ZnBiGaTe4 [I-4, No. 82] by ML-r2SCAN+rVV10 → predicted min. direct gap (incl. SOC) 0.8 eV
Cs3LuSb2O6 [P-3m1, No. 164] by ML-HSE06 → predicted min. direct gap (incl. SOC) 3.9 eV
Sr2SnAsP [P21/m, No. 11] by ML-r2SCAN+rVV10 → predicted min. direct gap (incl. SOC) 0.8 eV
Sr12LaBi3HI17 [P-1, No. 2] by ML-r2SCAN+rVV10 → predicted min. direct gap (incl. SOC) 1.4 eV
Rb3TaPo3Se [R3m, No. 160] by ML-r2SCAN+rVV10 → predicted min. direct gap (incl. SOC) 1.0 eV
V28H20Cl2F10P2Pt [P-1, No. 2] by ML-r2SCAN+rVV10 → predicted min. direct gap (incl. SOC) 0.6 eV
KMnHgSe2 [C2, No. 5] by ML-HSE06 → predicted min. direct gap (incl. SOC) 1.8 eV
CsNa2SbSe4 [I-42m, No. 121] by ML-HSE06 → predicted min. direct gap (incl. SOC) 2.5 eV
CsRbDy4Tl2S8 [P-1, No. 2] by ML-r²SCAN (remark: 4f levels left out) → predicted min. direct gap (incl. SOC) 2.4 eV
C17H9F4N [P-1] by ML-r2SCAN+rVV10 → predicted min. direct gap (incl. SOC) 2.4 eV
GeAsP [I212121, No. 24] by ML-GW (G0W0 from r2SCAN) → predicted min. direct gap (incl. SOC) 1.7 eV
Na2AgInF6 [Fm-3m, No. 225] by ML-r²SCAN → predicted min. direct gap (incl. SOC) 2.2 eV
Pb2SbO2(SO3)2Cl [P21, No. 4] by ML-HSE06 → predicted min. direct gap (incl. SOC) 4.3 eV
Fe3IrO6 [R-3, No. 148] by ML-r²SCAN → predicted min. direct gap (incl. SOC) 0.5 eV
Sr2PtHfO6 [Fm-3m, No. 225] by ML-r²SCAN → predicted min. direct gap (incl. SOC) 2.3 eV
GaNbCl4 [Ama2, No. 40] by ML-HSE06 → predicted min. direct gap (incl. SOC) 1.6 eV